(001)-oriented In2Ta2O5 surface (space group Imm2, #44) by ML-r2SCAN -> surface energy 0.26 J/m²
(010)-oriented AgBiBr4 surface (space group P2/c, #13) by ML-r2SCAN -> surface energy 0.10 J/m²